# Neural-network predictions for possibly hypothetical materials

## Cu (111) on a K-ended KMgF3 (001) (cubic perovskite type) substrate
ML-r²SCAN+rVV10 with HSE06 band edges results
electron barrier: 5.79 eV

## largely disordered MgTl/a-HfO2 stack
ML-r2SCAN results
remark: a learned potential made the glass; this method failed a lab check
effective work function: 3.39 eV

## FeIn12La8MnSc12 (space group Im-3m)
ML-r2SCAN results
resistivity at 300 K: 114 μΩ cm

## Cd4Ge3S10 (space group P-3m1), S–Ge exchange defect, charge: 0
ML-r²SCAN+rVV10 results
energy to exchange two nearby atoms: 3.30 eV

## BrHHfO (space group P-3m1)
ML-HSE06+D3 results
predicted band gap: 3.79 eV

## chromium arsenate (CrAsO4) (space group Cmcm), neutral vacancy on the arsenic sublattice (V_As), As-rich
ML-r²SCAN+U results
defect formation energy: 7.59 eV

## As3CoP4 (100) surface (space group P21/m)
ML-r2SCAN results
work function: 5.02 eV

## AgAl2PSe2 (space group I-4m2)
ML-r²SCAN and r²SCAN+rVV10 results
static permittivity: 8.5

## RbFe(CN)3 (space group P21/c)
ML-r2SCAN results
hole mass: 6.3 m_e

## P-3m1 TiTe2(0001) on Fdd2 Ag2O3(010)
ML-r²SCAN+rVV10 with HSE06 band edges results
remark: this method failed a lab check
electron barrier: 0.29 eV

## Ti6Al5Ge (space group Ibca)
ML-r2SCAN results
plasma frequency: 3.00 eV

## SrSnO3 (001) grown on Sc2S3 (001)
ML-r²SCAN+rVV10 with HSE06 band edges results
valence offset (film less substrate): -1.93 eV

## InMoTaTc (space group P31m)
ML-r2SCAN results
bulk modulus: 212 GPa

## CuKO (110) surface (space group I4/mmm)
ML-r²SCAN+rVV10 results
ionization potential: 2.82 eV

## CoGe3Sc (space group Cmmm)
ML-r2SCAN results
plasma frequency: 3.53 eV

## C4H5N3Sn (space group P-1)
ML-r²SCAN+rVV10 results
predicted band gap: 3.07 eV